Values estimated by a neural network for possibly hypothetical materials

At the ML-r2SCAN+rVV10 level, Zr18Ge15.3O66.7 glass (remark: a learned potential made the glass) shows a ΔE_form of -2.8 eV/atom.

According to ML-r2SCAN+rVV10, arsenic-tellurium-selenium glass (7 at.% As, 13 at.% Te and 80 at.% Se) (remark: a learned potential made the glass) has a ΔE_form of 0.1 eV/atom.

At the ML-r2SCAN+rVV10 level, Nb18.7B9.9K6.7O64.8 glass (remark: a learned potential made the glass) shows a ΔE_form of -2.7 eV/atom.

At the ML-r2SCAN+rVV10 level, amorphous Ge89Al7La4 oxide (remark: a learned potential made the glass) shows a ΔE_form of -1.9 eV/atom.

At the ML-r²SCAN level, glassy cobalt-aluminum-zirconium-phosphorus (71 at.% Co, 14 at.% Al, 5 at.% Zr and 10 at.% P) (remark: a learned potential made the glass) shows a ΔE_form of -0.2 eV/atom.

At the ML-r2SCAN+rVV10 level, iridium-phosphorus glass (57 at.% Ir and 43 at.% P, density 2.188 g/cm³) (remark: a learned potential made the glass) shows a ΔE_form of -0.3 eV/atom.

At the ML-r2SCAN+rVV10 level, amorphous In50Zn20Te25Se5 (remark: a learned potential made the glass) shows a ΔE_form of -0.2 eV/atom.

According to ML-r2SCAN+rVV10, Zr-Ti-Si-Hf-O glass (cation ratio Zr:Ti:Si:Hf = 57:24:14:5) (remark: a learned potential made the glass) has a ΔE_form of -3.5 eV/atom.

According to ML-r2SCAN+rVV10, tantalum gallium niobium oxide glass (Ga/(Ta+Ga+Nb) = 0.4, Nb/(Ta+Ga+Nb) = 0.09) (remark: a learned potential made the glass) has a ΔE_form of -2.7 eV/atom.

According to ML-r2SCAN+rVV10, iron-hydrogen glass (57 at.% Fe and 43 at.% H, density 2.601 g/cm³) (remark: a learned potential made the glass) has a ΔE_form of 0.3 eV/atom.

According to ML-r2SCAN+rVV10, Si21.2P8.2Na3.4Ba1.4O65.9 glass (remark: a learned potential made the glass) has a ΔE_form of -2.8 eV/atom.

According to ML-r2SCAN+rVV10, Ta22Al8.4Hf1.9O59.5N8.1 glass (remark: a learned potential made the glass) has a ΔE_form of -2.9 eV/atom.

At the ML-r2SCAN+rVV10 level, germanium-tellurium glass (57 at.% Ge and 43 at.% Te) (remark: a learned potential made the glass) shows a ΔE_form of 0.1 eV/atom.

According to ML-r²SCAN, amorphous Cu69Ca22P9 (remark: a learned potential made the glass) has a ΔE_form of -0.1 eV/atom.

At the ML-r²SCAN level, glassy nickel-titanium-zirconium-niobium (46 at.% Ni, 43 at.% Ti, 6 at.% Zr and 5 at.% Nb) (remark: a learned potential made the glass) shows a ΔE_form of -0.2 eV/atom.

At the ML-r2SCAN+rVV10 level, La26.8Sn8.9Ba3.1O61.2 glass (remark: a learned potential made the glass) shows a ΔE_form of -3.2 eV/atom.